Calculated results with some random noise added

We ran approximate HSE06 hybrid DFT on the Ga_Al-Ca_Al complex in alpha-Al2O3 and found that its charge-state transition level (+/0) under the CBM is 7.89 eV.
When a vacancy of O next to a vacancy of Ti in tetragonal SrTiO3 (I4/mcm) is calculated with approximate HSE06 hybrid DFT (remark: sensitive to the host's soft mode; the perfect host can distort, which the reference lacks; the host may rearrange around v_O–v_Ti(+1)), the charge-state transition level (+/2-) under the CBM is 2.61 eV.
When the N_O-Li_Ga complex in beta-Ga2O3 (No. 12) is calculated with approximate HSE06 hybrid DFT, the charge-state transition level (+/0) under the CBM is 2.05 eV.